Estimates for ideal, clean interfaces

* hexagonal MoTe$_{2}$(0001) on top of cubic K$_{2}$Se(111): surrogate r²SCAN+rVV10 work of separation (WoS) 0.24 J/m2
* Cmcm TaB(010) on Pmc21 ScAlN2(010) [wurtzite (10-10)]: surrogate r²SCAN+rVV10 (remark: this method failed a lab check: work of separation) work of separation (WoS) 2.88 J/m2